# Machine-learning estimates for possibly hypothetical materials

Within ML-r2SCAN, FeBi2 in Pa-3 is found to have a phonon-limited resistivity at 300 K of 73 μΩ cm.